tetragonal Ta4N5(100) grown on hexagonal Ti2AlC(0001) was studied in ML-r2SCAN+rVV10 (remark: this method failed a lab check), where its ideal work of separation equals 3.9 J m⁻².